Output of a DFT surrogate (not simulated directly).

Within ML-r²SCAN, KLiTiF6 (P21) is found to have a m$_{h}$* of 27 m_e.